# Surrogate-model predictions

ML-r2SCAN+rVV10 with HSE06 band edges run on hexagonal ZnO(10-10) with a trigonal Ag2F(01-11) overlayer (remark: this method failed a lab check) finished: electron injection barrier = 0.5 eV
ML-r2SCAN+rVV10 with HSE06 band edges run on hexagonal ZnS(10-10) [4H polytype] with a tetragonal CuAu(110) overlayer, coincidence cell 3 (remark: this method failed a lab check) finished: electron injection barrier = 1.7 eV
ML-r2SCAN+rVV10 with HSE06 band edges run on matlockite-type CaHBr(001) with a cubic LaMg(100) overlayer (remark: this method failed a lab check) finished: electron injection barrier = 0.3 eV
ML-r2SCAN+rVV10 with HSE06 band edges run on orthorhombic ZnSiN2(100) with a B1 NdSb(100) overlayer (remark: this method failed a lab check; 4f levels left out) finished: electron injection barrier = 2.3 eV
ML-r2SCAN+rVV10 with HSE06 band edges run on cubic BAs(111)B with an orthorhombic Nb3B4(001) overlayer (remark: this method failed a lab check) finished: electron injection barrier = 1.4 eV
ML-r2SCAN+rVV10 with HSE06 band edges run on rhombohedral perovskite CsGeI3(11-20) with a hexagonal La(0001) overlayer, coincidence cell 2 (remark: this method failed a lab check) finished: electron injection barrier = 0.6 eV
ML-r2SCAN+rVV10 with HSE06 band edges run on Fm-3m Ir(100) on Pnma LaInO3(001) (remark: this method failed a lab check) finished: electron injection barrier = 1.8 eV
ML-r2SCAN+rVV10 with HSE06 band edges run on orthorhombic BaCu2S2(001) with a cubic TiW(110) [bcc (110)] overlayer (remark: this method failed a lab check) finished: electron injection barrier = 1.2 eV